All values below are estimates from a machine-learned model of what the named method would give, not calculations or measurements. Some random noise has been added.

The table lists the ML-estimated r2SCAN film-substrate work of separation (including relaxation, with the impurity remaining on the surface where it is more stable) for Ni(111) deposited over 8.0e14 atoms/cm² of O on TiO2(101) (rutile structure) (remark: not checked against measurements) as 0.52 J/m².
Property: dopant segregation energy; system: an extra Pt atom between lattice sites placed at the TaV2-on-Si(110) interface (remark: an idealized interface); ML-estimated r2SCAN value: -2.5 eV.
We report the ML-estimated r2SCAN+rVV10 relaxed film-substrate work of separation for an overlayer of CoAl(110) on B-ended ScB2(0001) (aluminium diboride structure) with Cl at a coverage of 1/4 ML at the buried interface (remark: this method has passed no lab check, and failed one on pairs that react) as 0.4 J/m².
We report the ML-estimated r2SCAN+rVV10 relaxed work of separation (impurity left on the energetically preferred surface) for Rh(111) on CoSi(001) (FeSi structure) with an amount of Si equivalent to 0.60 ML trapped beneath the film (remark: this method has passed no lab check, and failed one on pairs that react) as about 2.65 J/m².
Property: dopant segregation energy (positive if the dopant prefers the semiconductor interior to every interface site); system: Co at an interstitial site sitting between the ScIr film and the Si(110) surface (remark: an idealized interface); ML-estimated r2SCAN value: -1.21 eV.
As for a pair of adjacent defects in SiGe (F-43m) comprising Ta at a site normally held by Si and substitutional Ta on the Ge site, the pair binding energy (neutral charge states, negative if unbound) with ML-estimated HSE06 comes out at 2.3 eV.
Here the binding energy (cost of moving the two defects far apart, all species neutral) for a complex of a single Li interstitial and Ta on the Ge sublattice at nearest-neighbour separation in SiGe (F-43m) is given by ML-estimated HSE06 as 0.28 eV.
For a system consisting of the Ti_i defect at the interface of VSi2 on Ge(110) (remark: an idealized interface), the ML-estimated r2SCAN segregation energy per atom (most stable interface position minus a position inside the semiconductor) is -3.1 eV.
System: the AuAl2/Si(001) heterointerface hosting a substitutional S atom (remark: an idealized interface); functional: ML-estimated r2SCAN; dopant segregation energy: -2.4 eV.
Evaluating the energy of segregation (dopant at the optimal interface site minus dopant in the semiconductor) for P occupying one Si site placed at the Pb (fcc)-on-Si(001) interface (remark: an idealized interface) with ML-estimated r2SCAN gives -0.9 eV.
For the In_Si substitutional defect in the interfacial region of Yb/Si(001) (remark: an idealized interface), the segregation energy (final minus initial energy as the dopant leaves the semiconductor interior for the best interface site) expected from ML-estimated r2SCAN is -1.8 eV.
ML-estimated r2SCAN+rVV10 | an interface holding O impurities at 3.0e14 cm⁻² between Hf(0001) and Mo-ended Mo3Si(110) (A15 structure) (remark: this method has passed no lab check, and failed one on pairs that react) | work of separation (relaxed, with the impurity staying on whichever surface gives the lower energy) | 3.64 J/m2
We report the ML-estimated r2SCAN dopant segregation energy (best interface site relative to the semiconductor interior, negative if the interface is preferred) for a single As atom replacing Ge sitting between the Ru film and the Ge(111) surface (remark: an idealized interface) as -1.2 eV.
Based on ML-estimated HSE06, the incremental interstitial binding energy for a vacancy decorated with four B on adjacent substitutional sites in Ge with one Pd atom in an interstitial position attached (remark: all defects neutral) is estimated at 2.3 eV.
Evaluating the relaxed separation work for TiN(001) on Ti-ended 211 MAX-type Ti2AlC(0001) with a sheet density of 3.1e14 P atoms per cm² where the two meet (remark: this method has passed no lab check, and failed one on pairs that react) with ML-estimated r2SCAN+rVV10 gives 1.1 J/m².
For a system consisting of an extra Pt atom between lattice sites in the interfacial region of La5Si3 (relaxed from COD 1531377)/Ge(111) (remark: an idealized interface), the ML-estimated r2SCAN segregation energy (dopant energy at the best interface site minus that inside the semiconductor) is -3.4 eV.
Evaluating the trapping energy (energy released when the neutral cluster binds one more neutral interstitial) for the complex formed when an interstitial S atom joins a cluster of four In substituted next to a vacancy in silicon with ML-estimated HSE06 gives 3.5 eV.
If you need the interfacial work of separation (both surfaces relaxed, impurity retained by the one that binds it more strongly) for the Co(0001)/fluorite-type ThO2(111) interface with Al at a dose of 1.4e15 cm^-2 (remark: not checked against measurements), ML-estimated r2SCAN gives 0.9 J/m2.
